Approximate values from a learned model for materials that may not exist (not calculations).

[ML-r2SCAN+rVV10] Lu2CrTe18 (C2, monoclinic): plasma frequency = 1.85 eV
[ML-DFT-r2SCAN] CoPd6Cu5 (Cmmm, orthorhombic): plasma frequency = 4.82 eV
[ML-DFT-r2SCAN] DyHf2MgAlZn6 (P-62m, hexagonal): plasma frequency = 3.21 eV
[ML-DFT-r2SCAN] Mg2IrSn (F-43m, cubic): plasma frequency = 6.01 eV
[ML-r2SCAN, from the Fermi surface] Li6AlGa6 (R-3c, rhombohedral): mean plasma frequency = 4.27 eV
[ML-DFT-r2SCAN] Sr6Al2P (C2/m, monoclinic): plasma frequency = 1.79 eV
[ML-DFT-r2SCAN] Nb3Se4 (C2/m): plasma frequency = 1.82 eV
[ML-DFT-r2SCAN] Y9Mg25Zn9Au2 (P63/mmc, hexagonal): plasma frequency = 2.47 eV
[ML-DFT-r2SCAN] Sc3RuCu2Al3 (R-3m, rhombohedral): plasma frequency = 3.46 eV
[ML-DFT-r2SCAN] ScTa4C4 (P-3m1, trigonal): plasma frequency = 3.69 eV
[ML-r2SCAN, from the Fermi surface] MgRh6GeAs3 (P-6m2): mean plasma frequency = 3.00 eV
[ML-DFT-r2SCAN] Y2MnAl3 (P63/mmc, hexagonal): plasma frequency = 2.57 eV
[ML-DFT-r2SCAN] Fe2CoCu (P4/mmm): plasma frequency = 6.71 eV
[ML-DFT-r2SCAN] MgAu2Zn3 (Immm, orthorhombic): plasma frequency = 6.60 eV
[ML-DFT-r2SCAN] Ca4Sn8Ir5Rh5 (P-42m, tetragonal): plasma frequency = 2.88 eV
[ML-DFT-r2SCAN] U5Cu3 (Cmmm): plasma frequency = 2.72 eV
[ML-DFT-r2SCAN] Ba2Zn2Sn4RuRh (P4/mmm, tetragonal): plasma frequency = 3.35 eV
[ML-DFT-r2SCAN] Hf6Zr2C (R3m, rhombohedral): plasma frequency = 2.26 eV
[ML-DFT-r2SCAN] ScZr2NiCu2Al3 (Amm2, orthorhombic): plasma frequency = 2.96 eV
[ML-DFT-r2SCAN] Zr4Ru7Ge6 (Cmm2, orthorhombic): plasma frequency = 1.93 eV
[ML-DFT-r2SCAN] Sr2CaAg9 (P4/mmm, tetragonal): plasma frequency = 5.15 eV
[ML-DFT-r2SCAN] Ba2Ag3In4Ga (Pma2, orthorhombic): plasma frequency = 4.09 eV
[ML-DFT-r2SCAN] SrLa2MgCo (P4/mmm, tetragonal): plasma frequency = 2.94 eV
[ML-r2SCAN+rVV10] Sm8In2AgAuSe4 (P4mm, tetragonal): plasma frequency = 2.73 eV